# Machine-learning estimates for materials that may not exist

At the ML-DFT (r2SCAN) level, a-Al2O3 with an Ag3Mo overlayer (remark: a learned potential made the glass) shows a work of adhesion Wad for rigid separation of 0.63 J/m^2.
At the ML-DFT (r2SCAN) level, a-SiO2 with an Os3Pt overlayer (remark: a learned potential made the glass) shows a work of adhesion Wad for rigid separation of 0.61 J/m^2.
At the ML-DFT (r2SCAN) level, a-ZrO2 with a Ru3Al overlayer, with 4.5 O/nm² at the interface (remark: a learned potential made the glass) shows a work of adhesion Wad for rigid separation of 2.87 J/m^2.
At the ML-DFT (r2SCAN) level, a-Al2O3 with a NiZr overlayer, with 7 O/nm² at the interface (remark: a learned potential made the glass) shows a work of adhesion Wad for rigid separation of 2.92 J/m^2.
At the ML-DFT (r2SCAN) level, a-HfSiO4 with a Nb3Ta overlayer (remark: a learned potential made the glass) shows a work of adhesion Wad for rigid separation of 2.17 J/m^2.
At the ML-DFT (r2SCAN) level, a-Al2O3 with a Ru3Nb overlayer, with 4.5 O/nm² at the interface (remark: a learned potential made the glass) shows a work of adhesion Wad for rigid separation of 2.21 J/m^2.
According to ML-DFT (r2SCAN), a-SiO2 with a TiSi overlayer (remark: a learned potential made the glass) has a work of adhesion Wad for rigid separation of 1.20 J/m^2.
According to ML-DFT (r2SCAN), TcBa on amorphous HfO2 (remark: a learned potential made the glass) has a work of adhesion Wad for rigid separation of 2.23 J/m^2.
According to ML-DFT (r2SCAN), a-HfO2 with a crystalline Al3Ag overlayer (remark: a learned potential made the glass) has a work of adhesion Wad for rigid separation of 2.02 J/m^2.
At the ML-DFT (r2SCAN) level, a-ZrO2 with a MoTa overlayer (remark: a learned potential made the glass) shows a work of adhesion Wad for rigid separation of 3.28 J/m^2.
According to ML-DFT (r2SCAN), a-Al2O3 with an AuMn overlayer (remark: a learned potential made the glass) has a work of adhesion Wad for rigid separation of 0.66 J/m^2.
According to ML-DFT (r2SCAN), a-ZrO2 with a Be3Bi overlayer (remark: a learned potential made the glass) has a work of adhesion Wad for rigid separation of 2.12 J/m^2.